lanthanum manganese palladium oxide LaMnPdO₆ (#149) by ML-r2SCAN+U => electron effective mass m* 5 m_0